Sr3Mo2O9 (R-3c, #167)
functional: ML-HSE06
electronic permittivity: 3.85

Li2VCl4 (P-1, #2)
functional: ML-r2SCAN+U+rVV10 and HSE06
electronic permittivity: 2.90

pyroxene CaCoGe2O6
functional: ML-HSE06, on the structure from r2SCAN+U
electronic permittivity: 3.39

Co2HfSnO6 (Pna2_1, #33)
functional: ML-HSE06
electronic permittivity: 4.20

CaGa2O4 (calcium gallate) (Ama2, #40)
functional: ML-HSE06
electronic permittivity: 3.05

Ca2MnB6O12 (R-3)
functional: ML-HSE06
electronic permittivity: 2.70

HoBiO3 (R-3)
functional: ML-HSE06, on the structure from r2SCAN
electronic permittivity: 4.45

cubic potassium hexafluoromanganate
functional: ML-r2SCAN+U and HSE06
electronic permittivity: 2.10